Estimated by a model fitted to DFT

surrogate r²SCAN+rVV10 predicts that a film of cubic thorium(100) on cubic Mo3Al2C(100) has a work of separation of 3.89 J m-2.
surrogate r²SCAN+rVV10 predicts that Ca(111) on TaN(001) (rock salt structure) (remark: this method has passed no lab check, and failed one on pairs that react) has a work of separation of 1.53 J m-2.
surrogate r²SCAN+rVV10 gives the molybdenum disilicide (110)–copper(111) interface (remark: this method has passed no lab check, and failed one on pairs that react) a work of separation of 3.29 J m-2.
surrogate r²SCAN+rVV10 gives a film of orthorhombic scandium monogermanide (111) on orthorhombic SrSn(010) a work of separation of 1.05 J m-2.
surrogate r²SCAN+rVV10 predicts that a film of cubic nickel disilicide (110) on cubic Mo3Al2C(110) has a work of separation of 3.08 J m-2.
surrogate r²SCAN+rVV10 predicts that a film of hexagonal yttrium disilicide (11-20) on cubic germanium(111) (remark: this method failed a lab check: work of separation) has a work of separation of 1.49 J m-2.
surrogate r²SCAN+rVV10 predicts that a film of cubic iridium(111) on cubic hafnium dodecaboride (111) has a work of separation of 5.86 J m-2.
surrogate r²SCAN+rVV10 predicts that a film of hexagonal Zr5Al3C(10-10) on cubic sodium chloride (100) (remark: this method failed a lab check: work of separation) has a work of separation of 0.38 J m-2.
surrogate r²SCAN+rVV10 predicts that a film of orthorhombic Cu2MgSiSe4(010) on trigonal neodymium oxide (0001) has a work of separation of 0.72 J m-2.
surrogate r²SCAN+rVV10 predicts that a film of cubic yttrium sesquicarbide (110) on cubic ScPd3(110) has a work of separation of 3.36 J m-2.
surrogate r²SCAN+rVV10 gives a film of tetragonal iron platinum (101) on hexagonal scandium monotelluride (10-10) a work of separation of 1.45 J m-2.
surrogate r²SCAN+rVV10 gives a film of cubic holmium monotelluride (100) on cubic niobium carbide (100) a work of separation of 1.31 J m-2.
surrogate r²SCAN+rVV10 gives a film of cubic platinum(110) on rhombohedral alumina(01-12) (remark: this method failed a lab check: work of separation) a work of separation of 1.52 J m-2.
surrogate r²SCAN+rVV10 predicts that P63/mmc PtSn(10-11) on R-3m Bi(0001) has a work of separation of 1.3 J m-2.
surrogate r²SCAN+rVV10 gives a film of cubic LaPb3(110) on orthorhombic strontium zirconate (001) (remark: this method failed a lab check: work of separation) a work of separation of 1.05 J m-2.
surrogate r²SCAN+rVV10 gives a film of hexagonal AuSn(10-11) on tetragonal calcium peroxide (001) (remark: this method failed a lab check: work of separation) a work of separation of 1.23 J m-2.
surrogate r²SCAN+rVV10 predicts that a film of tetragonal Ti5Si4(001) on tetragonal molybdenum disilicide (001) has a work of separation of 3.57 J m-2.
surrogate r²SCAN+rVV10 gives the calcium carbonate (10−14)–gallium(010) interface (remark: this method failed a lab check: a work of adhesion's change between two substrates) a work of separation of 0.48 J m-2.
surrogate r²SCAN+rVV10 gives P63/mmc C(0001) on I4/mmm OsAl2(101) (remark: this method failed a lab check: work of separation) a work of separation of 0.45 J m-2.
surrogate r²SCAN+rVV10 gives a film of orthorhombic hafnium monosilicide (110) on cubic ErNiSb(110) (remark: this method failed a lab check: work of separation) a work of separation of 2.32 J m-2.
surrogate r²SCAN+rVV10 gives a film of cubic LaMg(100) on cubic lithium fluoride (100) (remark: this method failed a lab check: work of separation) a work of separation of 0.37 J m-2.
surrogate r²SCAN+rVV10 predicts that a film of orthorhombic titanium monosilicide (110) on cubic YZn(100) has a work of separation of 2.81 J m-2.
surrogate r²SCAN+rVV10 gives a film of orthorhombic nickel germanide (001) on rhombohedral silver thioarsenite (11-20) (remark: this method failed a lab check: work of separation) a work of separation of 1.19 J m-2.
surrogate r²SCAN+rVV10 predicts that a film of tetragonal NbGa3(101) on rhombohedral gallium oxide (01-12) (remark: this method failed a lab check: work of separation) has a work of separation of 1.47 J m-2.
surrogate r²SCAN+rVV10 gives a film of cubic HfPdSn(100) on tetragonal calcium hydride bromide (001) a work of separation of 0.44 J m-2.
surrogate r²SCAN+rVV10 gives a film of tetragonal silver gallium telluride (110) on tetragonal barium titanate (210) a work of separation of 0.84 J m-2.
surrogate r²SCAN+rVV10 predicts that a film of hexagonal ThIr5(0001) on orthorhombic chromium tetraboride (001) has a work of separation of 5.47 J m-2.
surrogate r²SCAN+rVV10 gives a film of tetragonal ruthenium dioxide (100) on orthorhombic hafnium digermanide (021) a work of separation of 2.51 J m-2.
surrogate r²SCAN+rVV10 gives a film of hexagonal molybdenum mononitride (10-10) on cubic cobalt(II,III) oxide (100) (remark: this method failed a lab check: work of separation) a work of separation of 3.51 J m-2.
surrogate r²SCAN+rVV10 gives a film of tetragonal zinc diphosphide (001) on tetragonal platinum(II) sulfide (101) a work of separation of 1.31 J m-2.
surrogate r²SCAN+rVV10 gives a film of hexagonal cobalt(0001) on orthorhombic AuSn4(001) a work of separation of 2.53 J m-2.
surrogate r²SCAN+rVV10 gives a film of hexagonal Ti2InN(0001) on monoclinic Cu2SiS3(010) (remark: this method failed a lab check: work of separation) a work of separation of 3.5 J m-2.